Surrogate-model predictions for real and hypothetical materials.

| formula | theory | remark | density [g/cm³] |
|---|---|---|---|
| non-crystalline tellurium titanium oxide (Ti/(Te+Ti) = 0.27) | ML-r2SCAN+rVV10 | a learned potential made the glass | 5.2 |